Estimates, from a fitted model

The ML-estimated point of fusion of Ca3Ti3Ga7 takes the value 1400 K.